In place of calculations or measurements, all entries below give a machine-learned model's estimate of what the named method would yield. Some random noise has been added.

Our ML-estimated HSE06 estimate of the neutral-pair binding energy for one Ag atom in an interstitial position and Se at a site normally held by Ge in adjacent positions in the SiGe, ordered as zinc blende (the real alloy is random) lattice is about 0.47 eV.
With exchange and correlation described by ML-estimated HSE06, the full dissociation energy (cost of separating the cluster into a vacancy and individual dopants, all neutral) for a single GaSi3V defect in Ge is about 0.8 eV.
Question: For silicon with an extra Cl atom between lattice sites sitting right next to Co at an interstitial site, what is the binding energy (cost of moving the two defects far apart, all species neutral) in ML-estimated HSE06? Answer: 0.8 eV.
If ML-estimated HSE06 is used for a single N interstitial in the first coordination shell of C on a host lattice site in germanium, the resulting defect binding energy (pair and separate parts all uncharged, positive means bound) is 1.3 eV.
The ML-estimated HSE06 functional places the interstitial trapping energy for interstitial Mo bound to a complex of one vacancy and three Zn on adjoining lattice sites in Si (Fd-3m) (remark: all defects neutral) at 2.2 eV.
With exchange and correlation described by ML-estimated HSE06, the trapping energy (energy released when the neutral cluster binds one more neutral interstitial) for a vacancy with two C on neighbouring lattice sites in germanium with an interstitial Mo atom attached is 4.6 eV.
ML-estimated HSE06 | a vacancy with one B on neighbouring lattice sites in Ge with an interstitial vanadium atom attached | neutral-interstitial binding energy | about 4.2 eV
ML-estimated HSE06 neutral-pair binding energy (positive when the pair is more stable than its separate neutral parts) for SiGe (F-43m) with one Cd atom in place of a host Ge atom sitting right next to one Cd atom in place of a host Si atom: 1.2 eV.
